Estimates, from a fitted model

Columns: ML-estimated Debye temperature θ_D [K]; ML-estimated formation enthalpy [eV/atom]; ML-estimated linear thermal expansion coefficient [10⁻⁶/K]
Sn₄TePd₂: 200, -0.43, 14.5
LaAs₃O₉: 360, -2.00, 7.6
SrNaScSi₂O₇: 540, -3.31, 8.6
Co₃Ge₃As₄: 360, -0.24, 12.0
Li₂Rh₃Si₂: 430, -0.78, 12.1
BaWO3: 410, -2.59, 8.6
Sr2Zn3Ni2P2S12: 290, -0.98, 12.3
LaNbV: 180, 0.06, 7.0
LuCd₀.₉Sb₀.₁Cu₄: 270, -0.25, 15.6
Be₃₆Si₅Pt₈ (P-43m, #215): 600, -0.39, 10.0
Ba₅In₄As₅: 190, -0.88, 15.3